## HfGaCu2Sn4 in No. 99
ML-DFT-r2SCAN results
Young's modulus: 96 GPa